Machine-learning estimates, not calculations

With surrogate r²SCAN, we obtain for migration of the Ta interstitial in corundum Al2O3 (neutral charge state) a migration barrier of 2.2 eV.
With estimated r²SCAN, we obtain for migration of the Sb_Ga–V_Ga pair in zinc-blende GaP (1- charge state) a migration barrier of 2.39 eV.
Calculations on Ru migration by the interstitial mechanism in WSe2 [P63/mmc] (bulk 2H, charge +2) with ML-estimated r²SCAN yield a migration barrier of 1.52 eV.
With ML-r²SCAN, we obtain for migration of the H_C–V_C pair in diamond-cubic C (2- charge state) a migration barrier of 3.77 eV.
With ML-r²SCAN, we obtain for migration of the Sr_Zn–V_Zn pair in zinc-blende ZnSe (2- charge state) a migration barrier of 1.77 eV.
Calculations on migration of the Al_Zn–V_Zn pair in zinc-blende ZnS (1- charge state) with ML-HSE06 yield a migration barrier of 1.63 eV.
With ML-predicted HSE06, we obtain for migration of the C interstitial in α-quartz GeO2 (2- charge state) a migration barrier of 1.93 eV.
With surrogate r²SCAN, we obtain for migration of the As interstitial in wurtzite ZnO (1+ charge state) a migration barrier of 0.86 eV.
With ML-HSE06, we obtain for I migration by the interstitial mechanism in HfSiO4 [I41/amd] (zircon-type, charge +1) a migration barrier of 0.36 eV.
With ML-predicted r²SCAN, we obtain for migration of the Ag interstitial in ordered ferroelectric Hf0.5Zr0.5O2 (neutral charge state) a migration barrier of 1.2 eV.
With ML-estimated r²SCAN, we obtain for Ta migration by the interstitial mechanism in SiC [F-43m] (3C, charge 0) a migration barrier of 1.64 eV.
With estimated r²SCAN, we obtain for migration of the Ru_N–V_N pair in WC-type TaN a migration barrier of 4.9 eV.
With estimated HSE06, we obtain for migration of the Ru interstitial in wurtzite BeO (4+ charge state) a migration barrier of 3.06 eV.
Calculations on migration of the F_As–V_As pair in zinc-blende AlAs (1+ charge state) with estimated HSE06 yield a migration barrier of 2.93 eV.
With estimated r²SCAN, we obtain for migration of the Ca interstitial in bixbyite Sc2O3 (2+ charge state) a migration barrier of 1.84 eV.
Calculations on migration of the Ta_Cd–V_Cd pair in zinc-blende CdTe (2- charge state) with ML-predicted HSE06 yield a migration barrier of 1.5 eV.
With ML-predicted r²SCAN, we obtain for migration of the Co interstitial in rutile SnO2 (1+ charge state) a migration barrier of 0.55 eV.
Calculations on migration of the Ge_N–V_N pair in rock-salt ZrN with ML-r²SCAN yield a migration barrier of 4.01 eV.
With surrogate r²SCAN, we obtain for migration of the Br interstitial in garnet Y3Al5O12 (3+ charge state) a migration barrier of 1.56 eV.
With surrogate r²SCAN, we obtain for Sn migration by the interstitial mechanism in Cu2O [Pn-3m] (cuprite, charge +4) a migration barrier of 1.01 eV.
With estimated r²SCAN, we obtain for Fe migration by the interstitial mechanism in ZrO2 [P42/nmc] (tetragonal, charge 0) a migration barrier of 1.36 eV.
Calculations on migration of the Ta interstitial in zinc-blende GaAs (3+ charge state) with estimated r²SCAN yield a migration barrier of 1.67 eV.
With ML-r²SCAN, we obtain for migration of the O_Si–V_Si pair in fluorite-type NiSi2 a migration barrier of 1.9 eV.
With estimated r²SCAN, we obtain for W migration by the interstitial mechanism in HfO2 [P21/c] (monoclinic, charge +4) a migration barrier of 2.69 eV.
With ML-estimated r²SCAN, we obtain for migration of the As interstitial in rock-salt MgO (1+ charge state) a migration barrier of 1.03 eV.
With ML-r²SCAN, we obtain for migration of the Co interstitial in β-Ga2O3 (neutral charge state) a migration barrier of 0.11 eV.
Calculations on migration of the S interstitial in orthorhombic YF3 (2+ charge state) with ML-r²SCAN yield a migration barrier of 1.16 eV.
Calculations on migration of the S interstitial in α-quartz SiO2 (2+ charge state) with ML-estimated r²SCAN yield a migration barrier of 0.76 eV.
Calculations on Al migration by the interstitial mechanism in Si [Fd-3m] (diamond-cubic, charge -1) with estimated r²SCAN yield a migration barrier of 0.97 eV.
With ML-estimated r²SCAN, we obtain for Te migration by the interstitial mechanism in YOF [R-3m] (rhombohedral, charge 0) a migration barrier of 1.29 eV.
Calculations on migration of the As_O–V_O pair in tetragonal SrTiO3 (1+ charge state) with ML-predicted r²SCAN yield a migration barrier of 1.37 eV.
Calculations on migration of the Hf interstitial in bixbyite Y2O3 (neutral charge state) with estimated r²SCAN yield a migration barrier of 1.72 eV.